ML estimates for known or invented materials.

trigonal Ge8O28Sc7Y in P-31m, at T = 300 K
functional: ML-r2SCAN
lattice thermal conductivity κ_pure of isotopically pure material: 6.2 W/m-K

monoclinic AcCs3F6 in P2_1/c, at T = 300 K
functional: ML-r2SCAN
lattice thermal conductivity κ_pure of isotopically pure material: 0.49 W/m-K